ML estimates (not first-principles results)

Task: estimate the ML-r²SCAN result for TlVSe2O8 in P-3m1.
Answer: electronic band gap at the r2SCAN level without SOC 1.4 eV

Task: estimate the ML-r²SCAN result for HfNa2GeO5 in Cmc2_1.
Answer: electronic band gap at the r2SCAN level without SOC 3.9 eV

Task: estimate the ML-r²SCAN result for LaAs8Au3 in P2_1.
Answer: electronic band gap at the r2SCAN level without SOC 0.5 eV

Q: What does ML-r²SCAN give for Hg2Br3Cl in Pmm2?
A: The electronic band gap at the r2SCAN level without SOC is 1.5 eV.